Rough figures, taken from calculations and perturbed at random.

The approximate LDA (VASP, on a learned potential's structure, mesh ang: 32) grain boundary segregation energy per defect for a (10-11) grain boundary in Ru with C in hole 2 and C in hole 3 is about -0.4 eV.
Property: segregation energy at the most favorable site; system: Sr-doped hcp-Co at 800 K; approximate DFT (r2SCAN) value: about -1.7 eV.
We consider Cd substituting for Ga or In at the In₀.₅Ga₀.₅As/InP(001) interface (0.72×10¹⁴ per cm²), for which the approximate DFT (r2SCAN) ΔE_seg (InP bulk → interface) is -0.16 eV.
As for Be in Ta at 650 K, the segregation energy at the most favorable site with approximate DFT (r2SCAN) comes out at about -2.83 eV.
[approximate hybrid DFT (HSE06)] The ΔE_seg (In₀.₅Al₀.₅As bulk → interface) for Sn replacing Al, Ga or In at the interface of In₀.₅Al₀.₅As grown on (001) In₀.₅Ga₀.₅As (1.44×10¹⁴ per cm²) is about -0.1 eV.
Based on approximate hybrid DFT (HSE06), the association energy for C_Si⁰ + S_O⁺¹ ⇌ (C_Si-S_O)⁺¹ (> 0 is attractive) for C on Si's site next to S on O's site in alpha-quartz SiO2 (P3221) (remark: C_Si–S_O can rearrange into a lower defect) is estimated at about 0.9 eV.
